Estimates, from a fitted model

Columns: ML-estimated Debye temperature [kelvin]; ML-estimated volume per atom V₀ [Å³]; ML-estimated formation energy [eV/atom]; ML-estimated α_L [10⁻⁶/K]; ML-estimated bulk modulus B [gigapascals]
Pt0.6Ga0.4 = 260 14.94 -0.59 12.2 199
Zn$_3$Al$_2$Si$_6$O$_{18}$ = 620 12.40 -2.95 1.4 145
intermetallic CaSnRh = 250 21.6 -0.71 14.4 78
intermetallic Pb$_{1.65}$Bi$_{0.35}$Cu = 140 23.7 0.03 20.3 51
Ge$_5$Rh$_3$Co$_2$ = 340 14.16 -0.42 12.7 159
P6/mmm GdZn5CrSn6 = 250 20.7 -0.19 17.4 72
lutetium scandium manganese silicide (Lu$_{0.4}$Sc$_{0.6}$MnSi) = 410 16.57 -0.66 12.3 113
rubidium manganese cobalt chloride (Rb$_9$Mn$_3$CoCl$_{17}$) = 190 29.5 -1.97 28.4 19.9
intermetallic Sm$_{0.04}$Y$_{0.96}$ = 230 33.2 -0.07 9.7 41.1
intermetallic Sr$_{1.9}$Ni$_2$Sn$_{1.1}$ = 220 24.9 -0.38 17.9 47.9
tin rhenium germanide (Sn$_{15}$Re$_3$Ge$_{14}$) = 250 22.6 -0.01 12.4 72
EuGe$_2$Ir$_2$ = 230 18.23 -0.76 10.4 109
manganese lead oxide (Mn$_6$PbO$_8$) = 400 11.73 -1.88 11.2 130
La$_3$Cu$_2$Si$_2$Ni$_2$ = 240 20.2 -0.55 12.6 77
Hf$_2$Si$_{0.1}$As$_{0.9}$C = 390 15.69 -1.12 8.3 184
lutetium silver carbide (LuAgC) = 290 15.80 -0.29 10.0 128
magnesium titanium antimonide (Mg$_{23}$Ti$_6$Sb) = 360 21.8 -0.07 18.7 51
intermetallic FePtSn (P-62m, #189) = 210 17.52 -0.32 11.4 138
Sr2CuTe0.87W0.13O6 = 390 12.47 -2.21 10.9 129
samarium gadolinium lead oxide (Sm$_3$Gd$_7$Pb$_4$O$_{23}$) = 360 14.34 -2.92 9.2 144
CsPCS = 130 29.4 -0.39 31.2 13.4
Zr$_7$IH$_7$O$_2$ = 390 12.53 -1.22 10.9 115
magnesium nickel sulfide (MgNiS$_2$) (P4/nmm, #129) = 400 16.16 -0.99 14.9 71
titanium rhodium nitride (Ti$_4$Rh$_2$N) = 400 13.61 -1.03 9.2 233